Estimated by a model fitted to DFT

Q: What does surrogate hybrid DFT (HSE06) give for Au on Si's site next to interstitial Ni in diamond cubic Si (Fd-3m) (remark: shallow levels aren't counted)?
A: The (0/−) defect level above the top of the valence band is 0.61 eV.

Task: estimate the estimated hybrid DFT (HSE06) result for the F(S)-Re(W) associate in tungstenite (S2W) (P63/mmc) (remark: shallow levels aren't counted).
Answer: (+/0) defect level above the top of the valence band 0.49 eV

Q: What does surrogate hybrid DFT (HSE06) give for the Mn(i)-O(i) associate in m-O2Zr (remark: shallow levels aren't counted)?
A: The (2−/3−) defect level above the top of the valence band is 4.89 eV.

Q: What does estimated hybrid DFT (HSE06) give for the In(Si)-K(i) associate in sinoite (N2OSi2) (remark: shallow levels aren't counted)?
A: The (0/2−) defect level above the top of the valence band is 5.83 eV.